Estimated by a model fitted to DFT

Within ML-r²SCAN+rVV10, C40 NbGe₂(101̄0)/cubic FeNi₃(100) is found to have a work of separation of 3.9 J/m².
Within ML-r²SCAN+rVV10, hexagonal Be(0001)/chalcopyrite-type CuPN₂(110) (remark: this method failed a lab check: work of separation) is found to have a work of separation of 3.1 J/m².
I4/mcm Hf2Si(211) on Pm-3m AuZn(110) was studied in ML-r²SCAN+rVV10, where its work of separation equals 3 J/m².
Within ML-r²SCAN+rVV10, cubic GaP(110)/tetragonal MgF₂(100) is found to have a work of separation of 0.3 J/m².
Within ML-r²SCAN+rVV10, cubic Ba₃SnO(100)/B2 HoRh(100) is found to have a work of separation of 2.2 J/m².
Within ML-r²SCAN+rVV10, Fm-3m Ir(100) on Fm-3m Na2S(111) (remark: this method failed a lab check: work of separation) is found to have a work of separation of 0.8 J/m².
B2 TiRe(110)/orthorhombic CoGe₂(201) was studied in ML-r²SCAN+rVV10, where its work of separation equals 4.4 J/m².
cubic YPd₃(100)/cubic ScAl₃(100) was studied in ML-r²SCAN+rVV10, where its work of separation equals 5.2 J/m².
Within ML-r²SCAN+rVV10, C2/m CuAl(10-1) on P63/mmc C(0001) is found to have a work of separation of 0.4 J/m².
Within ML-r²SCAN+rVV10, NiSi₂(111) (fluorite structure) covered by CuZn(110) (remark: this method has passed no lab check, and failed one on pairs that react) is found to have a work of separation of 2.5 J/m².
Within ML-r²SCAN+rVV10, Cmcm ZrSi2(021) on R-3m Ge4As2Te7(0001) (remark: this method failed a lab check: work of separation) is found to have a work of separation of 0.7 J/m².
Within ML-r²SCAN+rVV10, AlB2-type YSi₂(101̄1)/zircon-type TaBO₄(110) (remark: this method failed a lab check: work of separation) is found to have a work of separation of 0.8 J/m².
P63/mmc Dy(0001) on Cmcm TaB(001) was studied in ML-r²SCAN+rVV10, where its work of separation equals 3.5 J/m².
Within ML-r²SCAN+rVV10, fcc Pt(111)/CsCl-type LiTl(100) is found to have a work of separation of 3 J/m².
P63/mmc Cr2AlC(0001) on Pnma NiSi(001) was studied in ML-r²SCAN+rVV10, where its work of separation equals 4.4 J/m².
rhombohedral Bi(011̄2)/orthorhombic NbB(111) was studied in ML-r²SCAN+rVV10, where its work of separation equals 1.9 J/m².